Predictions of a model fitted to DFT (not calculations)

Task: estimate the ML-DD-RSH-CAM result for calcium at the barium position (Ca_Ba) in BaPdTeO6 (P312) (remark: further charges may be stable).
Answer: acceptor ionization energy (0/−) 3.83 eV

Task: estimate the ML-DFT (r2SCAN) result for K2CuF4 (Cmce).
Answer: m_h* 3.8 m₀